| formula | symmetry | theory | spin polarization P of the electric current [%] |
|---|---|---|---|
| Ti₂MoGa₂ | P4/mbm | ML-DFT (r2SCAN) | 8 |
| Re₃ZnN | Pm-3m | ML-DFT (r2SCAN) | -2 |
| Hf₂ReAl₃ | P6₃/mmc | ML-DFT (r2SCAN) | 5 |
| Ta3V9Pt8C12 | Pmm2 | ML-DFT (r2SCAN) | -6 |
| Sc6CuIn2 | P-62m | ML-DFT (r2SCAN) | 11 |
| Ba₁₂Co₆Si | Im-3 | ML-DFT (r2SCAN) | 14 |
| Co₃RhRu₂O₉ | P-3m1 | ML-DFT (r2SCAN) | -18 |
| Co₃NiRh | P4/nmm | ML-DFT (r2SCAN) | 42 |